# A fitted model's guesses for possibly hypothetical materials (not calculations)

With ML-r2SCAN shifted to the HSE06 gap, we obtain for BaNiAu2F14 in R3 a refractive index at long wavelengths of 1.7.
Calculations on Al<sub>7</sub>Ag<sub>4</sub>Sr<sub>3</sub> in #12 with ML-r²SCAN yield a states at Fermi level with spin-orbit coupling of 0.37 per eV per atom.
With ML-r²SCAN, we obtain for AgGa<sub>35</sub>In<sub>8</sub>Y<sub>9</sub> in #65 a plasmonic quality −ε1/ε2 at 633 nm of 0.5.
Calculations on CoZrScGe<sub>2</sub> in #12 with ML-r²SCAN yield a resistivity times mean free path of 34 ×10⁻¹⁶ Ω m².
With ML-r2SCAN shifted to the HSE06 gap, we obtain for Co<sub>2</sub>Ra<sub>3</sub>O<sub>7</sub> in #13 an onset of direct absorption at 1 per μm of 2.3 eV.
With ML-r²SCAN, we obtain for ZnAuPtMo in #99 a wavelength (dip in reflectance) of 482 nm.
Calculations on Sn<sub>2</sub>MgPt in #59 with ML-r²SCAN yield an absorption of a small sphere in water (700 to 1350 nm) of 4.2 μm²/μm³.
Calculations on RuC<sub>6</sub>O<sub>4</sub>H<sub>8</sub>Cl<sub>4</sub> in #2 with ML-r2SCAN+rVV10 shifted to the HSE06 gap yield an onset of direct absorption at 10 per μm of 4.4 eV.
Calculations on Pt<sub>4</sub>Pd<sub>4</sub>Pu<sub>6</sub>Rb<sub>3</sub>S<sub>20</sub> in #63 with ML-r²SCAN yield a hydrostatic bulk modulus of 46 GPa.
Calculations on KLiSi2O5 in P21/c with ML-r²SCAN yield a mean longitudinal polar phonon of 55 meV.
With ML-r²SCAN, we obtain for Zr<sub>2</sub>BeO<sub>5</sub> in #14 an electron Frohlich coupling of 3.7.
With ML-r²SCAN, we obtain for CrHfN in #62 a size of the spin polarisation at Fermi level of 0 %.